Estimates, from a fitted model

Columns: ML-estimated C44 [GPa]; ML-estimated modulus of compression [GPa]; ML-estimated thermal conductivity [W/mK]
Fm-3m GeZn2 is 40, 72, 26
Hg5Mn2Sm is 33, 67, 10
R-3c CsO3P is 10, 22.3, 1.5
Dy2O7Zr2 is 90, 169, 1.9
Ag2Na2O10SeTa2 is 30, 79, 1.0
LuNi2Al2C is 63, 152, 21
Zr0.97Sn0.03O2 is 90, 179, 6.5
DyMnOSb is 33, 67, 3.2
Al0.66Sc0.34As is 29, 66, 6.0
R-3m EuNaO2 is 38, 90, 5.0
O14Se4Te3Tm2 is 30, 39.7, 1.3
K2PdI6 is 6.6, 14.4, 0.69
Co2O6S is 42, 77, 5.5
InV2 is 90, 134, 14
GdP3.8As0.2 is 36, 68, 2.7
Pm-3m RbSrF3 is 16, 42.7, 2.3
Al0.15Pt3.85 is 74, 287, 47
RbLi2ZnIBr4 is 6.5, 13.0, 0.50
LiNaNiO2 is 32, 71, 4.8
Ce0.15Gd0.85 is 21, 34.1, 6.3
Pt0.81Sb0.19 is 45, 213, 11
CsPd3 is 24, 68, 22
Fe0.8487Ga0.0943O is 55, 166, 3.7
Cu3GeSe5 is 28, 56, 4.6
Nb5Sn3 is 60, 150, 7.4
B18Ce33N34Ru13 is 70, 143, 3.5
Ge0.91Sn0.09 is 56, 72, 7.0
Zr2.85Ti0.15Te4 is 50, 65, 1.4
Ce2Sb3 is 33, 60, 1.3
SnTe2 is 17, 29.0, 1.7
Dy0.08Gd0.92 is 23, 37.6, 6.0
Fe0.9Ni0.1 is 110, 146, 54